{"compound": "monoclinic strontium metaniobate (011)/cubic gallium nitride (110) stack", "method": "ML-r²SCAN+rVV10 with HSE06 band edges", "CBO (SrNb₂O₆ − GaN) [eV]": -0.25}
{"compound": "orthorhombic silicon triboride (110)/cubic cesium auride (100) stack", "method": "ML-r²SCAN+rVV10 with HSE06 band edges", "CBO (SiB₃ − CsAu) [eV]": 0.92}